Estimates, from a fitted model

Columns: ML-estimated highest phonon frequency ω_max [cm⁻¹]; ML-estimated tensile modulus [gigapascals]; ML-estimated atomic volume [Å³]; ML-estimated formation enthalpy [eV/atom]
Mg<sub>7</sub>SiSb<sub>4</sub>P<sub>2</sub> = 387 58 25.2 -0.49
Rb<sub>0.23</sub>Cs<sub>0.77</sub>Cl = 125 23.7 35.4 -2.29
PrYSi2 = 332 139 22.8 -0.87
RbNiSb = 257 33.6 30.1 -0.34
MnP<sub>2</sub>O<sub>7</sub> = 1204 128 11.81 -2.22
Rb<sub>2</sub>H<sub>6</sub>P = 2125 16.5 17.28 -0.24
PrGa<sub>3</sub>Lu<sub>4</sub>O<sub>12</sub> = 738 187 13.07 -3.28
PCl<sub>4</sub> = 588 11.9 27.9 -0.76
RbLuTe<sub>2</sub> = 144 46.2 35.7 -1.52
Rb2IrBr6 = 229 15.7 31.5 -1.15
KAl(NH2)4 (P4/n) = 3382 37.7 10.07 -0.51
Na<sub>6</sub>NCl<sub>3</sub> = 454 39.6 21.4 -1.28
ErNbO4 = 816 173 12.15 -3.46
Cd0.8Sn0.2 (P63/mmc) = 117 26.2 22.8 0.00
NaAuS<sub>2</sub> = 360 31.1 21.6 -0.53
Na<sub>4</sub>BeP<sub>2</sub> = 709 33.2 23.8 -0.50